Machine-learning estimates, not calculations

4H-SiC, Mo on the Si sublattice and C substituting for Si side by side; ML-predicted HSE06 (remark: shallow levels aren't counted); ε(+2/+1) above the valence band maximum 0.6 eV